Surrogate-model predictions

Within surrogate r2SCAN+rVV10, R-3 Ba2BiSbO6(01-12) on Fm-3m PbSe(110) is found to have a work of separation of 0.87 J m-2. the polar orthorhombic hafnia-type ZrO$_{2}$(210)–Pt$_{3}$Sn(111) interface was studied in surrogate r2SCAN+rVV10 (remark: this method failed a lab check: a work of adhesion's change between two substrates), where its work of separation equals 1.21 J m-2. tetragonal Ba$_{2}$ZrO$_{4}$(001) with a hexagonal Be(0001) overlayer was studied in surrogate r2SCAN+rVV10 (remark: this method failed a lab check: work of separation), where its work of separation equals 0.67 J m-2. Within surrogate r2SCAN+rVV10, monoclinic SrNb$_{2}$O$_{6}$(010) with a NiAs-type RhTe(10$\bar{1}$0) overlayer (remark: this method failed a lab check: work of separation) is found to have a work of separation of 0.38 J m-2. Within surrogate r2SCAN+rVV10, trigonal AgScSe$_{2}$(10$\bar{1}$2) with a tetragonal Ag$_{2}$BaGeS$_{4}$(110) overlayer is found to have a work of separation of 0.87 J m-2. Pm-3m YZn(110) on Immm K2PtS2(011) was studied in surrogate r2SCAN+rVV10 (remark: this method failed a lab check: work of separation), where its work of separation equals 0.9 J m-2. Within surrogate r2SCAN+rVV10, chalcopyrite CuBS$_{2}$(101) with an orthorhombic Nb$_{2}$B$_{3}$(010) overlayer (remark: this method failed a lab check: work of separation) is found to have a work of separation of 2.6 J m-2. Within surrogate r2SCAN+rVV10, cubic CuBr(100) with a TiSi$_{2}$(001) [Fddd] overlayer (remark: this method failed a lab check: work of separation) is found to have a work of separation of 1.33 J m-2.